Estimates from a network trained on simulations for known or invented materials (not calculations):

[ML-HSE06 with spin–orbit coupling] interface of In0.3125Al0.125Ga0.5625P0.4375Sb0.5625 with In0.5625Al0.4375As0.4375P0.5625 on InP(110) (remark: this method failed a lab check): conduction band offset of the second layer with respect to the first layer = -0.14 eV
[ML-HSE06 with spin–orbit coupling] interface of CdTe with Hg0.375Cd0.625S0.25Te0.75 on AlSb(110) (remark: this method failed a lab check): conduction band offset of the second layer with respect to the first layer = -0.73 eV
[ML-HSE06 with spin–orbit coupling] interface of AlAs with Al0.375Ga0.625Sb0.75P0.25 on GaAs(001) (remark: this method failed a lab check): conduction band offset of the second layer with respect to the first layer = 0.08 eV
[ML-HSE06 with spin–orbit coupling] In0.625Ga0.375As0.875P0.125/In0.4375Al0.1875Ga0.375As on GaSb(001) (remark: this method failed a lab check): conduction band offset of the second layer with respect to the first layer = 0.20 eV
[ML-HSE06 with spin–orbit coupling] interface of AlGaP (75% Al) with InAlSb (12.5% In) on InP(001) (remark: this method failed a lab check): conduction band offset of the second layer with respect to the first layer = 0.53 eV
[ML-HSE06 with spin–orbit coupling] interface of Al0.125Ga0.875As0.5Sb0.5 with InAsP (81.25% P) on In0.625Ga0.375As0.5625Sb0.4375(001) (remark: this method failed a lab check): conduction band offset of the second layer with respect to the first layer = -0.18 eV
[ML-HSE06 with spin–orbit coupling] interface of GaAsP (31.25% P) with ZnCdSe (75% Zn) on GaP(001) (remark: this method failed a lab check): conduction band offset of the second layer with respect to the first layer = -0.35 eV
[ML-HSE06 with spin–orbit coupling] AlP/In0.9375Ga0.0625As on In0.125Al0.875Sb(001) (remark: this method failed a lab check): conduction band offset of the second layer with respect to the first layer = -0.45 eV
[ML-HSE06 with spin–orbit coupling] Hg0.6875Mg0.3125S/In0.1875Al0.625Ga0.1875Sb on InP(001) (remark: this method failed a lab check): conduction band offset of the second layer with respect to the first layer = 1.12 eV
[ML-HSE06 with spin–orbit coupling] interface of InAlAs (87.5% In) with InGaSb (12.5% In) on AlSb(001) (remark: this method failed a lab check): conduction band offset of the second layer with respect to the first layer = 0.61 eV
[ML-HSE06 with spin–orbit coupling] interface of InAs with In0.5625Ga0.4375P0.375Sb0.625 on CdSe(110) (remark: this method failed a lab check): conduction band offset of the second layer with respect to the first layer = 0.56 eV
[ML-HSE06 with spin–orbit coupling] interface of ZnCdSe (68.75% Zn) with ZnCdS (31.25% Zn) on InP(001) (remark: this method failed a lab check): conduction band offset of the second layer with respect to the first layer = -0.14 eV
[ML-HSE06 with spin–orbit coupling] In0.125Ga0.875As/ZnSe0.1875Te0.8125 on InP(110) (remark: this method failed a lab check): conduction band offset of the second layer with respect to the first layer = 1.17 eV
[ML-HSE06 with spin–orbit coupling] Ge/GaAs0.875P0.125 on AlP0.75Sb0.25(001) (remark: this method failed a lab check): conduction band offset of the second layer with respect to the first layer = 0.06 eV
[ML-HSE06 with spin–orbit coupling] Si0.875Sn0.125/GaAs on Si0.5Ge0.5(001) (remark: this method failed a lab check): conduction band offset of the second layer with respect to the first layer = 0.34 eV
[ML-HSE06 with spin–orbit coupling] interface of ZnMgSe (75% Zn) with AlSb on GaAs(110) (remark: this method failed a lab check): conduction band offset of the second layer with respect to the first layer = -0.18 eV